# Neural-network predictions for known or invented materials

We ran an ML model of the study of a defect (r²SCAN+rVV10, against HSE06's band edges) on a Ni(P) center in CuPS₃ (P4₂/mnm, #136) (remark: further charges may be stable) and found that its energy of formation of the defect with the Fermi energy at the gap centre, in the growth limit that favours it is 1.51 eV.
We ran ML-r²SCAN with HSE06 band edges on a Br(O) center in AgSrPO₄ (P2₁/c, #14) (in the growth that favours it most) (remark: further charges may be stable) and found that its formation energy ΔEf with the Fermi level at the center of the bandgap is 2.96 eV.